Machine-learning estimates, not calculations

We ran ML-r²SCAN+rVV10 on cubic Li₂Se(111) covered by hexagonal NbSe₂(0001) (remark: this method failed a lab check: work of separation) and found that its interfacial work of separation is 0.4 J/m2.